Estimated by a model fitted to DFT

copper zinc germanium sulfide (110) [I4̄2m] with a cuprous oxide (110) [Pn3̄m] overlayer; surrogate r2SCAN+rVV10; separation work 1.16 J/m²
barium titanate (100) [P4mm] with a Ta₃B₂ (100) [P4/mbm] overlayer; surrogate r2SCAN+rVV10 (remark: this method failed a lab check: work of separation); separation work 3 J/m²
titanium (101̄1) [P6₃/mmc] with a silver (110) [Fm3̄m] overlayer; surrogate r2SCAN+rVV10; separation work 3.06 J/m²
lanthanum oxyfluoride (100) [P4/nmm] with a cuprous oxide (110) [Pn3̄m] overlayer; surrogate r2SCAN+rVV10; separation work 1.81 J/m²
silicon diselenide (110) [Ibam] with a Sr₃Sn₂O₇ (100) [Cmcm] overlayer; surrogate r2SCAN+rVV10; separation work 0.27 J/m²
titanium disilicide (001) [Fddd] with a copper (100) [Fm3̄m] overlayer; surrogate r2SCAN+rVV10; separation work 3.14 J/m²
scandium borate (101̄1) [R3̄c] with a distrontium germanide (100) [Pnma] overlayer; surrogate r2SCAN+rVV10; separation work 1 J/m²
gallium arsenide (110) [F4̄3m] with a SrMg₂Sb₂ (0001) [P3̄m1] overlayer; surrogate r2SCAN+rVV10; separation work 0.69 J/m²
P63/mmc Hf(10-10) on R-3 MgPdF6(01-12); surrogate r2SCAN+rVV10 (remark: this method failed a lab check: work of separation); separation work 7.92 J/m²
tetragonal zirconia-structured zirconia (001) covered by lead (111); surrogate r2SCAN+rVV10 (remark: this method failed a lab check: a work of adhesion's change between two substrates); ideal work of separation (W_sep) 0.44 J/m²
HfGeTe₄ (010) [Cmc2₁] with a NdPt₂ (110) [Fd3̄m] overlayer; surrogate r2SCAN+rVV10 (remark: this method failed a lab check: work of separation); separation work 1.41 J/m²
CuBSe₂ (101) [I4̄2d] with a tantalum nitride (112̄0) [P6̄m2] overlayer; surrogate r2SCAN+rVV10 (remark: this method failed a lab check: work of separation); separation work 2.14 J/m²
titanium(III) oxide (011̄2) [R3̄c] with a platinum (111) [Fm3̄m] overlayer; surrogate r2SCAN+rVV10; separation work 3.1 J/m²
cadmium selenide (100) [F4̄3m] with a holmium monotelluride (100) [Fm3̄m] overlayer; surrogate r2SCAN+rVV10 (remark: this method failed a lab check: work of separation); separation work 1.08 J/m²
Mo-ended strontium molybdate(IV) (001) covered by iridium (111); surrogate r2SCAN+rVV10 (remark: this method has passed no lab check, and failed one on pairs that react); ideal work of separation (W_sep) 2.8 J/m²
AlInAs₂ (100) [P4̄m2] [zincblende (110)] with a manganese(II) fluoride (100) [P4₂/mnm] overlayer; surrogate r2SCAN+rVV10; separation work 0.95 J/m²
C2/c Y2GeO5(20-1) on P-6m2 GaSe(0001); surrogate r2SCAN+rVV10; separation work 0.37 J/m²
NdHg (111) [Pm3̄m] with a ditungsten carbide (010) [Pbcn] overlayer; surrogate r2SCAN+rVV10; separation work 3.55 J/m²
molybdenum (111) [Im3̄m] with a rhodium (100) [Fm3̄m] overlayer; surrogate r2SCAN+rVV10; separation work 5.12 J/m²
Fd-3m LuRh2(110) on Fm-3m Al(100); surrogate r2SCAN+rVV10; separation work 4.27 J/m²
PdCu₃ (100) [Pm3̄m] with a LaNi₂ (111) [Fd3̄m] overlayer; surrogate r2SCAN+rVV10; separation work 2.91 J/m²
LaPt₂ (111) [Fd3̄m] with a molybdenum dioxide (101) [P4₂/mnm] overlayer; surrogate r2SCAN+rVV10; separation work 2.84 J/m²
TmIn₃ (100) [Pm3̄m] with a cobalt disilicide (111) [Fm3̄m] overlayer; surrogate r2SCAN+rVV10; separation work 2.39 J/m²
I4/mmm Pt2Si(112) on Fm-3m Rb2PtCl6(110); surrogate r2SCAN+rVV10 (remark: this method failed a lab check: work of separation); separation work 0.55 J/m²